{"compound": "CGaTaV", "space_group": "No. 186", "method": "ML-r²SCAN", "elastic modulus [GPa]": 304}
{"compound": "Ga₄PRh₃V₈", "space_group": "No. 59", "method": "ML-r²SCAN", "stiffness matrix element C12 [GPa]": 121}
{"compound": "Sn2Po2I", "space_group": "Immm", "method": "ML-r2SCAN+rVV10", "mean sound speed [km s⁻¹]": 1.6}
{"compound": "Ni₃ScY₂", "space_group": "No. 12", "method": "ML-r²SCAN", "lowest unscreened intraband plasma energy over electric-field directions [eV]": 2.5}
{"compound": "Nb₁₀O₄₇Sr₂₂", "space_group": "No. 1", "method": "ML-r²SCAN", "hole density-of-states effective mass [m_e]": 12}
{"compound": "AlBr₄CoTl", "space_group": "No. 82", "method": "ML-r2SCAN+U+rVV10", "effective mass of holes in the c direction [m_e]": 6}
{"compound": "Pt3Ir7", "space_group": "C2/m", "method": "ML-r²SCAN", "cohesive energy E_c including the spin-orbit interaction [eV atom⁻¹]": 6.0}
{"compound": "O-terminated PtCoO₂(0001)–V(110) interface", "method": "ML-r2SCAN+rVV10", "remark": "this method failed a lab check", "Young contact angle θ_Y [deg]": 29}
{"compound": "Cu₁₂K₂Se₇", "space_group": "No. 1", "method": "ML-r2SCAN+rVV10", "density ρ [g/cm^3]": 6.1}
{"compound": "BaIn₂MnTe₄", "space_group": "No. 63", "method": "ML-r2SCAN+rVV10", "effective electron mass in the c direction [m_e]": 1.1}
{"compound": "Zr2CoCuAl4", "space_group": "Amm2", "method": "ML-r²SCAN", "cohesive energy [eV atom⁻¹]": 4.8}
{"compound": "Ag2In2TeS3", "space_group": "C2", "method": "ML-r2SCAN+rVV10", "vibrational free energy F_vib at T = 100 K [meV per atom]": 20}
{"compound": "AsLaO₄", "space_group": "No. 152", "system": "S-on-O substitution (SO), in the growth environment that most promotes this defect", "method": "ML-r2SCAN with HSE06 band edges", "remark": "further charges may be stable", "formation energy in the +1 charge state with the Fermi level at the valence band maximum [eV]": 0.1}
{"compound": "BiMg₂Se", "space_group": "No. 166", "system": "(101̄4) facet", "method": "ML-r²SCAN", "tensile surface stress τ averaged over in-plane directions [N/m]": 1.1}
{"compound": "MoO₆Sc₂", "space_group": "No. 136", "method": "ML-r²SCAN", "hole effective mass in the ab plane [m_e]": 1.9}
{"compound": "GaNi₈", "space_group": "No. 139", "method": "ML-r²SCAN", "stiffness matrix element C13 [GPa]": 174}
{"compound": "O₁₄PtSi₂Sr₈", "space_group": "No. 5", "method": "ML-r²SCAN", "bulk/shear modulus ratio": 2.3}
{"compound": "Bi₂CoO₉Sc₂Y", "space_group": "No. 4", "method": "ML-r2SCAN+U shifted to the HSE06 gap", "refractive index for 589 nm light polarised parallel to the c-axis": 2.3}
{"compound": "In₀.₃₁₂₅Ga₀.₆₈₇₅As₀.₀₆₂₅Sb₀.₉₃₇₅/GaSb, strained to InAs (110)", "method": "ML-HSE06 with spin–orbit coupling", "predicted energy gap of the first layer [eV]": 0.36}
{"compound": "Sn4Te3Se", "space_group": "R-3m", "method": "ML-r2SCAN+rVV10", "cohesive energy [eV atom⁻¹]": 3.3}
{"compound": "NiP₂Ti₆", "space_group": "No. 189", "method": "ML-r²SCAN", "longitudinal sound velocity [km s⁻¹]": 7.5}
{"compound": "Ag₂CeCl₁₂Cs₄La", "space_group": "No. 225", "method": "ML-HSE", "predicted smallest direct band-gap energy E_g,dir [eV]": 4.4}
{"compound": "NPtTaZr₂", "space_group": "No. 123", "method": "ML-r²SCAN", "Im ε_inter at ħω = 5 eV": 9}
{"compound": "Ru5As6MoO24", "space_group": "R3", "method": "ML-r2SCAN+U", "hole density-of-states effective mass [m_e]": 10}
{"compound": "AlH₈KN₄", "space_group": "No. 85", "method": "ML-r2SCAN+rVV10 and r2SCAN", "electron effective mass including polaronic renormalisation [m_e]": 0.9}
{"compound": "F₆Nb₂OSm", "space_group": "No. 119", "method": "ML-r²SCAN", "effective mass of holes in the c direction [m_e]": 6}
{"compound": "CoIrMnV", "space_group": "No. 47", "method": "ML-r²SCAN", "light transmittance τ_v of a 10 nm layer [%]": 13}
{"compound": "Ca₂Ga₄Pd₃Si", "space_group": "No. 115", "method": "ML-r²SCAN", "ε′(633 nm)": -10}
{"compound": "AlGa₂InO₆", "space_group": "No. 11", "method": "ML-r²SCAN", "universal anisotropy index A^U": 0.5}
{"compound": "Ba₂GaPt₄Si₃", "space_group": "No. 115", "method": "ML-r²SCAN", "Fermi-level DOS including spin-orbit effects [per eV per atom]": 0.56}
{"compound": "BSeTe₂Y₄", "space_group": "No. 12", "method": "ML-r2SCAN+rVV10", "small-sphere absorption in water over the 700–1350 nm range [μm²/μm³]": 9}
{"compound": "Al₅Ga₅Zn₂", "space_group": "No. 12", "method": "ML-r²SCAN", "ω_p,min [eV]": 7.2}